Q: What does ML-r2SCAN meta-GGA give for glassy silicon aluminum tantalum oxide (Al/(Si+Al+Ta) = 0.37, Ta/(Si+Al+Ta) = 0.2) (remark: a learned potential made the glass)?
A: The per-atom formation energy is -2.97 eV per atom.

Q: What does ML-r²SCAN+U give for AgNiInF6 (P-31c)?
A: The effective mass of a hole (m*h) is 7.6 m_0.

Task: estimate the ML-r2SCAN meta-GGA result for the (100) face of NiHf5O11 (Pnma) (from the bulk band edges).
Answer: valence band maximum below the vacuum level 6.36 eV

Q: What does ML-r²SCAN+rVV10 with HSE06 band edges give for Pd(111)/single-layer phosphorene (remark: this method failed a lab check)?
A: The barrier height ΦBn is 0.50 eV.

Q: What does ML-r²SCAN+rVV10 give for BaAt2GeSe2S2 (Cmmm) (at 300 K)?
A: The monoisotopic lattice thermal conductivity is 0.61 W/m·K.

Q: What does ML-r2SCAN meta-GGA give for the (011) face of Hf2Cu2Al3 (Cmcm)?
A: The surface energy γ is 1.90 J/m2.

Q: What does ML-HSE06 hybrid DFT give for N on O's site in Ag2Zr(SeO3)2F2 (Cmce) (remark: further charges may be stable)?
A: The (−/0) defect level above the top of the valence band is 1.20 eV.

Q: What does ML-r2SCAN meta-GGA give for RuRh6Pd (P4/mmm)?
A: The formation enthalpy is 0.03 eV per atom.

Q: What does ML-r²SCAN+U+rVV10 give for Zn(AsF6)2 (P-1) (remark: without LO-TO splitting)?
A: The ω_max(Γ) is 764 cm-1.

Task: estimate the ML model of the study of a defect (r²SCAN+rVV10, against HSE06's band edges) result for the As_i defect in CuCdAlS3 (Cm) (remark: further charges may be stable).
Answer: formation energy of the defect with the Fermi level at mid-gap, under growth conditions that favour it 2.82 eV

Q: What does ML-r2SCAN meta-GGA give for the (011) face of Ca2PdPt2 (Immm)?
A: The work function φ is 3.24 eV.

Task: estimate the ML-r2SCAN meta-GGA result for SrPdCuGa (R3m).
Answer: shear elastic modulus 26.1 GPa